{"compound": "Ca8Te7SeO8", "space_group": "Cm", "method": "ML-r²SCAN+rVV10", "slope of Eg versus pressure [meV/GPa]": -20}
{"compound": "Li2HgCl4", "space_group": "P-42m", "method": "ML-r²SCAN+rVV10", "formation energy per atom including spin-orbit coupling [eV/atom]": -1.54}
{"compound": "TlS3Cl", "space_group": "P-1", "method": "ML-r²SCAN+rVV10 shifted to the HSE06 gap", "refractive index n (λ = 589 nm)": 2.47}
{"compound": "NiMnU2Te2", "space_group": "P21/m", "method": "ML-r2SCAN", "maximum integrated spin magnetization within an atomic sphere [μB]": 3.35}
{"compound": "AuBrF6", "space_group": "P21", "method": "ML-r²SCAN+rVV10 and r²SCAN", "integrated intensity of the strongest infrared absorption band [km/mol]": 412}
{"compound": "Zn13Au", "space_group": "C2/m", "method": "ML-r2SCAN", "ρλ product along the best axis [×10⁻¹⁶ Ω m²]": 12.8}
{"compound": "AlW3Te6", "space_group": "Imm2", "method": "ML-r²SCAN+rVV10", "density ρ [g/cm³]": 8.68}
{"compound": "MoW3Dy2O12", "space_group": "C2/m", "method": "ML-r²SCAN+U shifted to the HSE06 gap", "remark": "4f levels left out", "estimated absorption onset energy minus bandgap [eV]": 0.327}